ML-r²SCAN with HSE06 band edges predicts that antisite yttrium on the hafnium sublattice in yttrium hafnium oxide (Y4Hf3O12) [P-1] (at the allowed chemical potentials that minimize its formation energy) (remark: further charges may be stable) has a formation energy with Fermi level at valence band top (charge +1) of 0.80 eV.